Estimates for ideal, clean interfaces

| Crystal | Theory | Remark | Result |
|---|---|---|---|
| hexagonal Pt2B (0001)/tetragonal AgGaS2 (103) stack | estimated r²SCAN+rVV10 | this method failed a lab check: work of separation | work per unit area to separate the interface into two free surfaces 1.8 J/m² |
| C15 PrPt2 (100)/MgCu2-type YPt2 (100) stack | estimated r²SCAN+rVV10 | - | work per unit area to separate the interface into two free surfaces 4.2 J/m² |
| Li (110)/MoSi2 (101) interface | estimated r²SCAN+rVV10 | this method has passed no lab check, and failed one on pairs that react | reversible work per unit area to separate the interface into two free surfaces 2.3 J/m² |
| Im-3m Cs(110) on R-3m SrCN2(01-12) | estimated r²SCAN+rVV10 | this method failed a lab check: work of separation | work per unit area to separate the interface into two free surfaces 0.4 J/m² |
| tetragonal MnO2 (110)/cubic PbS (100) stack | estimated r²SCAN+rVV10 | - | work per unit area to separate the interface into two free surfaces 0.9 J/m² |
| Fm-3m Ir(110) on I4/mmm NbGa3(001) | estimated r²SCAN+rVV10 | - | work per unit area to separate the interface into two free surfaces 4.9 J/m² |
| ε-Ni3N (0001)/Cu3Au-type VIr3 (100) stack | estimated r²SCAN+rVV10 | - | work per unit area to separate the interface into two free surfaces 5.6 J/m² |
| R-3m Sr3P2O8(01-12) on Fd-3m Gd2Sn2O7(110) | estimated r²SCAN+rVV10 | - | work per unit area to separate the interface into two free surfaces 1.2 J/m² |
| Pm-3m CoAl(111) on P2/c YTaO4(010) | estimated r²SCAN+rVV10 | this method failed a lab check: work of separation | work per unit area to separate the interface into two free surfaces 1.5 J/m² |
| bcc Cr (111)/rhombohedral MgPSe3 (0001) stack | estimated r²SCAN+rVV10 | this method failed a lab check: work of separation | work per unit area to separate the interface into two free surfaces 2.3 J/m² |
| Cmcm Hf3AlN(001) on Cmcm CaSO4(001) | estimated r²SCAN+rVV10 | this method failed a lab check: work of separation | work per unit area to separate the interface into two free surfaces 0.8 J/m² |
| L12 NbRh3 (110)/cubic CsPbF3 (110) stack | estimated r²SCAN+rVV10 | this method failed a lab check: work of separation | work per unit area to separate the interface into two free surfaces 1.6 J/m² |
| triclinic CaGe2O5 (010)/tetragonal Bi2OS2 (001) stack | estimated r²SCAN+rVV10 | - | work per unit area to separate the interface into two free surfaces 0.5 J/m² |
| tetragonal Hf2Si (001)/face-centered cubic Rh (100) stack | estimated r²SCAN+rVV10 | - | work per unit area to separate the interface into two free surfaces 5.6 J/m² |
| tetragonal NbP (001)/trigonal NiTe2 (0001) stack | estimated r²SCAN+rVV10 | - | work per unit area to separate the interface into two free surfaces 2.7 J/m² |
| TiSi2 (010) (Fddd)/cubic YPd3 (111) stack | estimated r²SCAN+rVV10 | - | work per unit area to separate the interface into two free surfaces 3.1 J/m² |